Formula; Symmetry; Case; Method; Remark; Result
cubic C (100) on top of Ag₂GeS₃ (100); -; -; ML-r2SCAN+rVV10 with HSE06 band edges; -; VBM of the film relative to the substrate -0.52 eV
Li₂ZrF₆ (10-10) on Ar (110); -; -; ML-r2SCAN+rVV10; this method failed a lab check; ideal work of separation (W_sep) 0.12 J/m^2
rhombohedral Ni; R-3m; dilute Hf impurity; ML-r2SCAN+rVV10; -; dissolution energy from the elemental solute -0.86 eV
tetragonal Ba₂Pt₄Ga₃Sn; P-4m2; -; ML-r2SCAN, from the Fermi surface; -; average plasma frequency 4.18 eV
Ta4Sb2Pb2AuS10; Cm; -; ML-r2SCAN+rVV10; -; shear modulus G 28.3 GPa
orthorhombic K₂CaI₃; Immm; -; ML-r2SCAN+rVV10; -; predicted electronic band gap 0.07 eV
LaOBr (001) (matlockite type)–Tl (0001) interface; -; -; ML-r2SCAN+rVV10; this method failed a lab check; separation work 0.26 J/m^2
orthorhombic BiAuO₃; Pnma; -; ML-r2SCAN+rVV10; -; conduction-band effective mass 1.17 m₀
Ir₃Ag gate on a-ZrO₂; -; -; ML-r2SCAN; "a learned potential made the glass; this method failed a lab check"; metal gate effective work function 4.41 eV
AuZn (111) on CdF₂ (110); -; -; ML-r2SCAN+rVV10; this method failed a lab check; ideal work of separation (W_sep) 1.18 J/m^2
monoclinic Na₂Mn(SeO₄)₂·2H₂O; P2₁/c; -; ML-r2SCAN+U; without LO-TO splitting; maximum zone-center phonon frequency (no LO-TO splitting) 3464 cm^-1
amorphous W76Mo24; -; -; ML-r2SCAN; a learned potential made the glass; formation energy E_f 0.40 eV atom⁻¹
fcc Ag; -; dilute S impurity; ML-r2SCAN; -; dissolution energy from the elemental solute 0.40 eV
tetragonal Sc₃Ti₂GeAs₅; P4/m; -; ML-r2SCAN; -; incompressibility 98 GPa
rhombohedral BaTi₄(PO₄)₆; R-3; -; ML-r2SCAN; without LO-TO splitting; maximum zone-center phonon frequency (no LO-TO splitting) 1229 cm^-1
BaAg6SnTe4Se7; P21; (10-1) surface; ML-r2SCAN+rVV10; -; ionization energy 5.00 eV